| Formula | Symmetry | Case | Functional | Remark | Result |
|---|---|---|---|---|---|
| a-Ge₄₀As₆Se₅₄ (at.%) | - | - | an ML model of a learned potential | - | density 4.5 g/cm³ |
| Y5O4F7 | Aea2 | - | ML-r²SCAN | - | bulk modulus 129 GPa |
| ZnGeO2 | Pmc21 | (120) surface | ML-r²SCAN | - | ionization potential 5.6 eV |
| Ti₁₂La₁₄O₄₅ (0001) surface | P312 | - | ML-r²SCAN | - | ionization potential 5.4 eV |
| B₉H₁₁ClMg₂O₁₀ | Cmcm | - | ML-r2SCAN+rVV10 | - | energy of formation -1.5 eV per atom |
| Ta₄CTe₅ (311̄) surface | C2 | - | ML-r²SCAN | - | surface energy 0.3 J/m² |
| amorphous Sn40As34Zn26 oxide | - | - | ML-r2SCAN+rVV10 | a learned potential made the glass | formation energy -1.7 eV/atom |
| AlSeI | Pca21 | (010) surface | ML-r2SCAN+rVV10 | - | surface energy 0.1 J/m² |
| Ti₆CdSr₁₈Si₂O₃₆ | Fmmm | - | ML-r²SCAN | without LO-TO splitting | top optical phonon 894 cm⁻¹ |
| MoTi₅N₆ | F222 | - | ML-r²SCAN | - | shear modulus 190 GPa |
| Fm3̄m Al(111) grown on P2₁2₁2₁ BeO₂H₂(001) | - | - | ML-r2SCAN+rVV10 | this method failed a lab check | work of separation 0.4 J/m² |
| amorphous Hf60La18Ti14Al8 oxide | - | - | ML-r2SCAN+rVV10 | a learned potential made the glass | Young's modulus 127 GPa |